According to ML-r²SCAN, ScZn3Ag2Pd6 in P4/mmm has a DOS at E_F of 0.274 per eV per atom. At the ML-r²SCAN level, HfAl5Ga4Ag3 in I4/mcm shows a DOS at E_F of 0.338 per eV per atom. According to ML-r²SCAN, YMg2SnAs in P4/mmm has a DOS at E_F of 0.103 per eV per atom. At the ML-r²SCAN+rVV10 level, Mg2InN2 in P-3m1 shows a DOS at E_F of 0.193 per eV per atom. According to ML-r²SCAN, VRe2Rh9 in P4/mmm has a DOS at E_F of 0.79 per eV per atom. At the ML-r²SCAN level, W2NbSi in P4/mmm shows a DOS at E_F of 0.458 per eV per atom. According to ML-r²SCAN, Y3Au4Sc7 in P-6 has a DOS at E_F of 0.76 per eV per atom. At the ML-r²SCAN level, TaV2B5Ir2 in P1 shows a DOS at E_F of 0.404 per eV per atom. At the ML-r²SCAN level, NbPt2Ga4 in I4/mmm shows a DOS at E_F of 0.398 per eV per atom. At the ML-r²SCAN level, MgSr2BiO6 in P21/c shows a DOS at E_F of 0.540 per eV per atom. According to ML-r²SCAN, CaY7Sb8Pd24 in P1 has a DOS at E_F of 0.364 per eV per atom. At the ML-r²SCAN level, ScMg2Pt3 in P4/mmm shows a DOS at E_F of 0.316 per eV per atom. At the ML-r²SCAN level, CrNb4Se8 in F-43m shows a DOS at E_F of 0.457 per eV per atom. According to ML-r²SCAN, CaRh2GeAs in I4mm has a DOS at E_F of 0.511 per eV per atom. At the ML-r²SCAN level, LaEuV2H6 in Ama2 shows a DOS at E_F of 0.286 per eV per atom. At the ML-r²SCAN level, Ca11Rh4Pd9 in Cmmm shows a DOS at E_F of 0.414 per eV per atom. According to ML-r²SCAN, AgZr6Zn in P4/mmm has a DOS at E_F of 0.98 per eV per atom. At the ML-r²SCAN level, SmZn4Pt4 in P4/mmm shows a DOS at E_F of 0.347 per eV per atom. At the ML-r²SCAN level, Ti4TaBi in P-1 shows a DOS at E_F of 0.72 per eV per atom. According to ML-r²SCAN+U, Cu2CrTi3(PO4)6 in P1 has a DOS at E_F of 0.276 per eV per atom. According to ML-r²SCAN, V5Nb6Sb in P-3 has a DOS at E_F of 0.96 per eV per atom. At the ML-r²SCAN level, GaSi6Ni14AsW2 in P3m1 shows a DOS at E_F of 0.407 per eV per atom. According to ML-r²SCAN, ScTiCo2Cu2Al2 in Immm has a DOS at E_F of 0.406 per eV per atom. According to ML-r²SCAN, AgNi2Ga3 in Cmcm has a DOS at E_F of 0.352 per eV per atom.